Output of a DFT surrogate for materials that may not exist (not calculations):

Q: What does ML-r2SCAN+rVV10 with HSE06 band edges give for TiAl (101) on BaO-terminated BaSnO3 (001) (cubic perovskite type)?
A: The n-SBH is -0.71 eV.

Q: What does ML-r2SCAN+rVV10 with HSE06 band edges give for Cu (111) on Cu2O (111) (cuprite type)?
A: The n-SBH is 0.96 eV.

Q: What does ML-r2SCAN+rVV10 with HSE06 band edges give for NiAl (110) on WO3 (001) (monoclinic tungsten trioxide type)?
A: The n-SBH is 0.07 eV.

Q: What does ML-r2SCAN+rVV10 with HSE06 band edges give for Cu (001) on SrMoO4 (001) (scheelite type)?
A: The n-SBH is 0.80 eV.